Fd-3m LiGa(110) on C2/m Ni3Sn4(100), fit 2
functional: ML-r²SCAN+rVV10
contact potential: -0.24 eV

Fm-3m Ag(111) on Pm-3m TiRu(111)
functional: ML-r²SCAN+rVV10
contact potential: 0.32 eV

Fm-3m ThP(100) on P63/mmc Ti3SiC2(0001), fit 2
functional: ML-r²SCAN+rVV10
contact potential: -2.04 eV

Fm-3m Pd(111)/Pnma ZrGe(110) interface
functional: ML-r²SCAN+rVV10
contact potential: 1.44 eV